Surrogate-model predictions

* hexagonal BN, substitutional Sc impurity at the B site neighboring a substitutional Be impurity at the B site: ML-HSE06 hybrid DFT complex binding energy (Be$_{\mathrm{B}}$′ + Sc$_{\mathrm{B}}^{×}$ -> (Be$_{\mathrm{B}}$–Sc$_{\mathrm{B}}$)′, positive if bound) 0.09 eV
* α-Al$_2$O$_3$, substitutional Na impurity at the Al site neighboring a substitutional Ba impurity at the Al site: surrogate HSE06 hybrid DFT (remark: shallow levels aren't counted) transition level ε(-2/-3) measured from the VBM 2.75 eV